Sr24Ga43Ag3 intermetallic (I4/m), Ga_Sr + Sr_Ga antisite pair, charge: 0 by ML-r2SCAN meta-GGA -> energy to exchange two nearby atoms 2.06 eV
Pt7Cu3 intermetallic (P42/mnm), Cu_Pt + Pt_Cu antisite pair, charge: 0 by ML-r2SCAN meta-GGA -> energy to exchange two nearby atoms 0.07 eV
La5TaC6 (C2/m), La and Ta on each other's sites, charge: 0 by ML-r2SCAN meta-GGA -> energy to exchange two nearby atoms 1.24 eV
double perovskite LiLa2TaO6, Ta_La + La_Ta antisite pair, charge: 0 by ML-r2SCAN meta-GGA -> energy to exchange two nearby atoms 3.49 eV
silver bismuth zinc oxide (Ag3BiZn2O6) (C2/m), Ag_Zn + Zn_Ag antisite pair, charge: 0 by ML-r2SCAN meta-GGA -> energy to exchange two nearby atoms 1.98 eV
Mg2SnGeP4 (Pmn21), Ge_Sn + Sn_Ge antisite pair, charge: 0 by ML-r2SCAN meta-GGA -> energy to exchange two nearby atoms 0.11 eV
Y2Au3Zn6 intermetallic (P-62m), Y_Au + Au_Y antisite pair, charge: 0 by ML-r2SCAN meta-GGA -> energy to exchange two nearby atoms 2.01 eV
sodium magnesium gallium fluoride (NaMgGaF6) (P-31c), Ga_Mg + Mg_Ga antisite pair, charge: 0 by ML-r2SCAN meta-GGA -> energy to exchange two nearby atoms 0.97 eV
Al2Cu9Ir3 intermetallic (C222), Cu_Ir + Ir_Cu antisite pair, charge: 0 by ML-r2SCAN meta-GGA -> energy to exchange two nearby atoms -0.18 eV
ZnGeO3 (zinc metagermanate) (R-3), Ge_Zn + Zn_Ge antisite pair, charge: 0 by ML-r2SCAN meta-GGA -> energy to exchange two nearby atoms 1.57 eV
Ba3Al2P4 (Pnnm), Al and Ba on each other's sites, charge: 0 by ML-r2SCAN+rVV10 -> energy to exchange two nearby atoms 3.32 eV
titanium niobium nitride (Ti3NbN4) (Pm-3m), Ti_Nb + Nb_Ti antisite pair, charge: 0 by ML-r2SCAN meta-GGA -> energy to exchange two nearby atoms -0.33 eV